intermetallic Ca3Ga5 (space group #63), neutral V_Ga, Ga-rich
functional: ML-r²SCAN
ΔEf: 1.50 eV

intermetallic NbPd2 (space group #71), neutral V_Nb, Nb-rich
functional: ML-r²SCAN
ΔEf: 2.87 eV

Ag2CdSnTe3Se (space group #8), neutral V_Se, Se-rich
functional: ML-r2SCAN+rVV10
ΔEf: 1.84 eV

intermetallic YbBi2 (space group #63), neutral V_Yb, Yb-rich
functional: ML-r2SCAN+rVV10
ΔEf: 2.56 eV

YSb3O6 (space group #160), neutral V_Sb, Sb-rich
functional: ML-r2SCAN+rVV10
ΔEf: 4.17 eV

intermetallic Sc4IrAg3 (space group #166), neutral V_Ir, Ir-rich
functional: ML-r²SCAN
ΔEf: 3.08 eV

lithium silver osmium oxide Li3Ag3Os2O8 (space group #12), neutral V_O, O-rich
functional: ML-r²SCAN
ΔEf: 3.00 eV

Ni2Ge (space group Pnma), neutral Ge vacancy, Ge-rich
functional: ML-r²SCAN
ΔEf: 1.44 eV

SrScPO (space group Immm), neutral Sr vacancy, Sr-rich
functional: ML-r²SCAN
ΔEf: 4.98 eV

lanthanum platinum antimonide La3Pt6Sb5 (space group #59), neutral V_Sb, Sb-rich
functional: ML-r²SCAN
ΔEf: 1.79 eV

yttrium ruthenium oxide YRuO4 (space group #109), neutral V_O, O-rich
functional: ML-r²SCAN
ΔEf: 2.69 eV

Li2GeGa (space group F-43m), neutral Ge vacancy, Ge-rich
functional: ML-r²SCAN
ΔEf: 0.76 eV

magnesium platinum telluride Mg2PtTe2 (space group #122), neutral V_Mg, Mg-rich
functional: ML-r2SCAN+rVV10
ΔEf: 1.74 eV

thorium tin nitride ThSnN (space group #129), neutral V_N, N-rich
functional: ML-r²SCAN
ΔEf: 3.27 eV

intermetallic Ba6Ru7Ga16 (space group #225), neutral V_Ba, Ba-rich
functional: ML-r²SCAN
ΔEf: 1.30 eV

DyCo4B4 (space group P42/nmc), neutral Dy vacancy, Dy-rich
functional: ML-r²SCAN
ΔEf: 4.37 eV